Surrogate-model predictions

| Formula | Symmetry | Case | Functional | Remark | Result |
|---|---|---|---|---|---|
| silicon | - | C_i-Co_i pair | ML-estimated HSE06 | shallow levels aren't counted | E(0/-1) − E_VBM 0.87 eV |
| zinc-blende SiGe | F-43m | C on Si's site next to interstitial N, an ordered alloy | ML-estimated HSE06 | - | binding energy of the neutral pair 0.83 eV |
| rhombohedral LaAlO3 | - | diffusing Ge interstitials carrying total charge +2 | ML-predicted HSE06 | - | migration barrier 1.46 eV |
| zinc-blende ZnS | - | F-on-S substitution adjacent to substitutional Cl on the S site | estimated HSE06 | - | binding energy with the Fermi level at the conduction band's bottom 0.81 eV |
| 4H-SiC | P63mc | interstitial Be next to interstitial Fe | ML-predicted HSE06 | shallow levels aren't counted | +1/0 level relative to the VBM 2.24 eV |
| monoclinic HfO2 | - | Be at a site normally held by Hf adjacent to Si occupying one Hf site | ML-estimated HSE06 | shallow levels aren't counted | ε(-2/-3) referenced to the valence band edge 5.18 eV |
| cubic Sc2O3 | Ia-3 | extra, interstitial oxygen atom beside a Cl_i interstitial | surrogate HSE06 | shallow levels aren't counted | (+3/+2) level measured from the valence band maximum 0.5 eV |
| β-Ga2O3 | - | Ag on Ga's site next to interstitial Mn | ML-HSE06 | shallow levels aren't counted | thermodynamic +3/+2 level above the valence band 0.41 eV |